To the reader: each result here is what a machine-learned model estimates the named functional would give, not a calculation or measurement. Some random noise has been added.

For the In(101)/baddeleyite-type ZrO₂(111) interface after the addition of a sheet density of 1.1e15 nitrogen atoms per cm² (remark: this method failed a lab check: a work of adhesion's change between two substrates), the ML-predicted r²SCAN+rVV10 separation energy per unit area (after relaxation, impurity kept on the side that minimizes the energy) is 0.7 J m⁻².
Estimated interfacial work of separation (both surfaces relaxed, impurity retained by the one that binds it more strongly) for the Ir(111)-on-Ru-terminated RuSi(111) interface carrying 2.3e14 chlorine atoms per square centimetre (remark: this method has passed no lab check, and failed one on pairs that react) (ML-predicted r²SCAN+rVV10): 1.9 J m⁻².
The work of separation (relaxed separated slabs minus the joined interface, per unit area, with the impurity on its preferred side) for Pd(111) on ZnO(101̄0) with hydrogen at a coverage of 0.67 ML trapped beneath the film (remark: this method failed a lab check: a work of adhesion's change between two substrates), according to ML-predicted r²SCAN+rVV10, is 1.56 J m⁻².
With exchange and correlation described by ML-predicted DFT (r2SCAN), the separation energy per unit area (after relaxation, impurity kept on the side that minimizes the energy) for Co(0001) on N-terminated MoN(112̄0) with 8.1 atoms of sulfur per square nanometre between them (remark: not checked against measurements) is 0.4 J m⁻².
[ML-predicted DFT (r2SCAN)] The work of adhesion (energy per area to part the interface into relaxed surfaces, leaving the impurity where the energy is lower) for K(110) on rock salt-type TaN(110) with 5.7e14 sulfur atoms per square centimetre trapped beneath the film (remark: not checked against measurements) is 1.8 J m⁻².
System: Al(001)/MoSi₂(001) with nitrogen at a coverage of 0.33 ML between film and substrate (remark: this method has passed no lab check, and failed one on pairs that react); functional: ML-predicted r²SCAN+rVV10; relaxed interfacial work of separation: 2.3 J m⁻².
Density functional theory with ML-predicted DFT (r2SCAN) puts the relaxed work of separation (cost per unit area of detaching the film, with the impurity on the more favourable face) for the interface between Ir(001) and Pd₂Si(101̄1) containing an amount of magnesium equivalent to 0.44 ML (remark: not checked against measurements) at 2.8 J m⁻².
Method: ML-predicted r²SCAN+rVV10; property: impurity-modified work of separation; structure: the Ag(111)/Ta-terminated tungsten carbide-type TaN(101̄1) interface after the addition of 9.8e14 atoms/cm² of titanium (remark: this method has passed no lab check, and failed one on pairs that react); value: 3.21 J m⁻².
The ML-predicted DFT (r2SCAN) result for the relaxed separation energy per unit area of Pb(111) in contact with B-terminated TaB₂(0001) across an interface containing oxygen impurities at 1.2e15 cm⁻² (remark: not checked against measurements) is about 0.5 J m⁻².
Within the ML-predicted DFT (r2SCAN) approximation, the work of separation after relaxation for Zr(0001) in contact with Ti-terminated TiB₂(0001) across an interface containing 13.6 phosphorus atoms per square nanometre (remark: not checked against measurements) takes the value 3.84 J m⁻².
If ML-predicted DFT (r2SCAN) is used for a layer of Cr(110) on a substrate of LaOBr(001) with a sheet density of 1.4e15 fluorine atoms per cm² sandwiched between them (remark: not checked against measurements), the resulting work of separation after relaxation is 0.0 J m⁻².
Our ML-predicted DFT (r2SCAN) estimate of the work of separation for the Ag(001)-on-MoB₂(101̄4) interface carrying fluorine at an areal density of 7.1 nm^-2 (remark: not checked against measurements) is 0.5 J m⁻².
Checked the ML-predicted r²SCAN+rVV10 relaxed work of separation for the Nb(110)/MgTiO₃(101̄4) junction incorporating hydrogen at 0.44 monolayer coverage (remark: this method failed a lab check: a work of adhesion's change between two substrates) and got about 1.6 J m⁻².
For Sn(100) deposited over carbon at a coverage of 1.17 ML on LaOBr(001) (remark: not checked against measurements), the relaxed film-substrate work of separation at the ML-predicted DFT (r2SCAN) level of theory is 0.1 J m⁻².
ML-predicted r²SCAN+rVV10 predicts the relaxed adhesion energy (work per area to split the interface, minimized over which surface keeps the impurity) for a layer of Cr(110) on a substrate of baddeleyite-type HfO₂(111) with 12.3 atoms of hydrogen per square nanometre sandwiched between them (remark: this method failed a lab check: a work of adhesion's change between two substrates) to be 1.1 J m⁻².
This section concerns the interface between Ta(110) and tetragonal zirconia-type HfO₂(001) containing chlorine at 2.6 atoms per nm² (remark: this method failed a lab check: a work of adhesion's change between two substrates), whose interfacial work of separation (both surfaces relaxed, impurity retained by the one that binds it more strongly) in ML-predicted r²SCAN+rVV10 is about 1.1 J m⁻².
Property: impurity-modified work of separation; system: the Na(110)/B-terminated TiB₂(0001) junction incorporating boron at a coverage of 1.50 ML (remark: this method has passed no lab check, and failed one on pairs that react); ML-predicted r²SCAN+rVV10 value: 1.39 J m⁻².
When a film of Ga(010) on TaB(111) with 12.3 atoms of chromium per square nanometre at the interface (remark: this method has passed no lab check, and failed one on pairs that react) is treated with ML-predicted r²SCAN+rVV10, the interfacial work of separation (both surfaces relaxed, impurity retained by the one that binds it more strongly) is 4.32 J m⁻².
